Estimates, from a fitted model

Columns: ML-estimated dielectric constant ε_∞; ML-estimated T_m [K]
Cd0.1Mg0.9Br2 is 3.3 918
YbSbSSe2 is 12 1181
Ca3In2Ag5F17 is 2.3 979
Ag0.94CCu0.06N is 3.4 532
K0.94Na0.06CoAsO4 is 2.8 1343
TcTi10K9O28 is 4.2 1449
Sn2Fe2Cr4K2S13 is 6.9 1277
TeNBr is 6.2 452
Pr6SiBi2O14 is 4.3 1859
Nd2CO4 is 3.9 1935
SnV4S8 is 13 1527
TiYS3 (space group Pnma) is 9 1725
Li3TiHg3Te3O14 is 4.1 1074
SrSm6O10 is 4.1 2451
CoCu4Sn2S7 is 10 1036
LiBrO3 is 3.0 567
BaSi2Ni2O7 is 3.2 1840
Cd6AlP5 is 11 1213
CoMnMo2O6 is 5.6 1504
CoI3F18 is 2.5 387
iodine(III) fluoride is 2.9 355
Eu2S3 is 7.9 1834
Fe7GaCdBaO14 is 4.8 1591
BiNd3O6 is 4.7 1977